compound  space group  case  method  result
ordered Ba0.5Sr0.5InSn  P63/mmc  -  ML-r2SCAN  ΔEf -0.64 eV per atom
BaNb2As2  I4/mmm  (112) surface  ML-r2SCAN  electron work function 3.33 eV